In place of calculations or measurements, all entries below give a machine-learned model's estimate of what the named method would yield. Some random noise has been added.

For reference, the ML-estimated DFT-HSE06 attachment energy (one extra neutral interstitial joining a neutral cluster, positive if bound) for the Cl interstitial attached to the vacancy-dopant cluster Ga3V in diamond-cubic germanium is 4.50 eV.
For a system consisting of a single Fe interstitial attached to the vacancy-centred Mg3V cluster in Si, the ML-estimated DFT-HSE06 interstitial detachment energy (cost of moving the added interstitial far from the cluster, all species neutral) is 2.9 eV.
In this work, the binding energy (positive if bound) for neutral defects for the (Ga_Si + Pt_Si) complex in Si at the ML-estimated DFT-HSE06 level is 0.59 eV.
For Co_Ge-Pt_Ge in zinc-blende SiGe (an ordered alloy), we find the ML-estimated DFT-HSE06 binding energy (positive if they attract) (between neutral defects) to be 0.1 eV.
In this work, the cluster binding energy (isolated neutral vacancy and dopants minus the neutral cluster) for a vacancy with two Zn on neighbouring lattice sites in diamond cubic Si (Fd3̄m, cubic) at the ML-estimated DFT-HSE06 level is 4.0 eV.
The predicted trapping energy (energy released when the neutral cluster binds one more neutral interstitial) for one Pd atom in an interstitial position bound to the C3V cluster in diamond-cubic Ge, using ML-estimated DFT-HSE06, is about 3.01 eV.
As for a nearest-neighbor Fe_i–H_i pair in germanium (Ge), the association energy for neutral pair from neutral constituents (isolated defects minus complex) with ML-estimated DFT-HSE06 comes out at 2.2 eV.
The ML-estimated DFT-HSE06 result for the binding energy (positive if they attract) (between neutral defects) of the Nb–Zn complex (Nb$_\text{Ge}$–Zn$_\text{Ge}$) in germanium is 0.67 eV.
We report the ML-estimated DFT-HSE06 binding energy (positive if they attract) (between neutral defects) for the Cu_i–Ag_i center in zinc blende SiGe (an ordered alloy) as about 0.16 eV.
Method: ML-estimated DFT-HSE06; property: binding energy (positive if they attract) (between neutral defects); structure: interstitial aluminum adjacent to interstitial platinum (Al_{i}–Pt_{i}) in Si-I; value: 0.9 eV.
